{"compound": "BaSnF6(11-20) on an YNbO4(22-1) substrate, fit 2", "method": "ML-r2SCAN+rVV10 with HSE06 band edges", "valence band offset Ev(BaSnF6) − Ev(YNbO4) [eV]": -3.2}
{"compound": "Cs2PbCl6(110) on a RbErS2(10-11) substrate", "method": "ML-r2SCAN+rVV10 with HSE06 band edges", "remark": "4f levels left out", "valence band offset Ev(Cs2PbCl6) − Ev(RbErS2) [eV]": -1.9}
{"compound": "CuBS2(110) on a SnS2(0001) substrate", "method": "ML-r2SCAN+rVV10 with HSE06 band edges", "valence band offset Ev(CuBS2) − Ev(SnS2) [eV]": 1.2}
{"compound": "SnO2(100) on a BaB2Se6(001) substrate", "method": "ML-r2SCAN+rVV10 with HSE06 band edges", "valence band offset Ev(SnO2) − Ev(BaB2Se6) [eV]": -2.6}
{"compound": "I-42d ZnSnAs2(101) on Pm-3m PbTiO3(100)", "method": "ML-r2SCAN+rVV10 with HSE06 band edges", "valence band offset Ev(ZnSnAs2) − Ev(PbTiO3) [eV]": 1.8}
{"compound": "Sb2AsS2(20-1) on a La2Hf2O7(110) substrate", "method": "ML-r2SCAN+rVV10 with HSE06 band edges", "valence band offset Ev(Sb2AsS2) − Ev(La2Hf2O7) [eV]": 2.9}
{"compound": "SrTiN2(001) on a Rb2Te(111) substrate", "method": "ML-r2SCAN+rVV10 with HSE06 band edges", "valence band offset Ev(SrTiN2) − Ev(Rb2Te) [eV]": 1.1}
{"compound": "PbSb2O6(11-20) on a Sb2Po3(100) [Pnma] substrate, fit 2", "method": "ML-r2SCAN+rVV10 with HSE06 band edges", "valence band offset Ev(PbSb2O6) − Ev(Sb2Po3) [eV]": -2.1}
{"compound": "PdF4(100) on a ZnF2(101) substrate, fit 2", "method": "ML-r2SCAN+rVV10 with HSE06 band edges", "valence band offset Ev(PdF4) − Ev(ZnF2) [eV]": 0.1}
{"compound": "NaCl(100) on a KPrS2(0001) substrate", "method": "ML-r2SCAN+rVV10 with HSE06 band edges", "remark": "4f levels left out", "valence band offset Ev(NaCl) − Ev(KPrS2) [eV]": -3.8}
{"compound": "CdBr2(0001) [4H polytype] on a SrTiO3(110) substrate", "method": "ML-r2SCAN+rVV10 with HSE06 band edges", "valence band offset Ev(CdBr2) − Ev(SrTiO3) [eV]": -0.9}
{"compound": "GaF3(01-12) on a cubic LaAlO3(100) substrate, fit 2", "method": "ML-r2SCAN+rVV10 with HSE06 band edges", "valence band offset Ev(GaF3) − Ev(LaAlO3) [eV]": -3.8}
{"compound": "P-3m1 SnSe2(0001) on P-31m InSiTe3(0001)", "method": "ML-r2SCAN+rVV10 with HSE06 band edges", "valence band offset Ev(SnSe2) − Ev(InSiTe3) [eV]": -0.7}
{"compound": "NaTlO2(10-14) on a SrZn2As2(0001) substrate", "method": "ML-r2SCAN+rVV10 with HSE06 band edges", "valence band offset Ev(NaTlO2) − Ev(SrZn2As2) [eV]": -2.3}
{"compound": "Cu2MgSiS4(010) on a Rb2SnCl6(111) substrate", "method": "ML-r2SCAN+rVV10 with HSE06 band edges", "valence band offset Ev(Cu2MgSiS4) − Ev(Rb2SnCl6) [eV]": 2.5}
{"compound": "hexagonal GaN(11-20) on a Ca2PI(0001) substrate", "method": "ML-r2SCAN+rVV10 with HSE06 band edges", "valence band offset Ev(GaN) − Ev(Ca2PI) [eV]": -0.5}